Estimates for ideal, clean interfaces

Formula & Method & Remark & Work of separation [J/m²] \\
\hline
film of orthorhombic ZnSiN$_{2}$(100) on trigonal CaZn$_{2}$As$_{2}$(10$\bar{1}$1) & ML-estimated r²SCAN+rVV10 & - & 1.1 \\
film of tetragonal Ba$_{2}$SnO$_{4}$(001) on tetragonal GeO$_{2}$(100) & ML-estimated r²SCAN+rVV10 & - & 0.4 \\
I-4 Cu2ZnSnS4(001) on Pnma NaMgF3(101) & ML-estimated r²SCAN+rVV10 & - & 0.76 \\
Pm-3m Sr3SnO(100) on Pm-3m Sr3BiN(100) & ML-estimated r²SCAN+rVV10 & this method failed a lab check: work of separation & 1.09 \\
film of Heusler Co$_{2}$FeSi(111) on orthorhombic Ta$_{3}$N$_{5}$(001) & ML-estimated r²SCAN+rVV10 & this method failed a lab check: work of separation & 3.59 \\
film of tetragonal Zr$_{3}$Si(110) on cubic ZnS(110) & ML-estimated r²SCAN+rVV10 & this method failed a lab check: work of separation & 2.47 \\
film of tetragonal Ba$_{2}$Nb$_{5}$O$_{9}$(001) on hexagonal Re(0001) & ML-estimated r²SCAN+rVV10 & - & 1.96 \\
film of bcc Cr(110) on tetragonal Ti$_{2}$N(210) & ML-estimated r²SCAN+rVV10 & - & 3.62 \\
P4mm PbTiO3(210) on F-43m ZnTe(100) & ML-estimated r²SCAN+rVV10 & - & 0.88 \\
film of hexagonal Zr$_{5}$Si$_{3}$(10$\bar{1}$0) on orthorhombic Bi$_{2}$TeO$_{6}$(010) & ML-estimated r²SCAN+rVV10 & this method failed a lab check: work of separation & 5.47 \\
film of cubic MgAu(110) on orthorhombic Ca$_{2}$Ge(100) & ML-estimated r²SCAN+rVV10 & this method failed a lab check: work of separation & 1.16 \\
film of trigonal Co$_{2}$AlSi$_{2}$(01$\bar{1}$1) on chalcopyrite CaGeN$_{2}$(100) & ML-estimated r²SCAN+rVV10 & this method failed a lab check: work of separation & 2.44 \\
film of rock-salt NdTe(100) on monoclinic Nb$_{2}$Se(100) & ML-estimated r²SCAN+rVV10 & - & 1.24 \\
film of tetragonal TiGa$_{3}$(112) on HfO$_{2}$(010) (Pbca) & ML-estimated r²SCAN+rVV10 & this method failed a lab check: work of separation & 1.86 \\
film of hexagonal Pt$_{2}$Si$_{3}$(10$\bar{1}$0) on cubic Fe(100) & ML-estimated r²SCAN+rVV10 & - & 3.93 \\
P6/mmm NbB2(0001) on I4/mcm CoSn2(110) & ML-estimated r²SCAN+rVV10 & - & 3.66 \\